Estimates for ideal, clean interfaces

P63/mmc Ti3SiC2(0001) on P63/mmc Mg(0001) by ML-predicted r2SCAN+rVV10 -> work of separation per unit area 2.9 J/m^2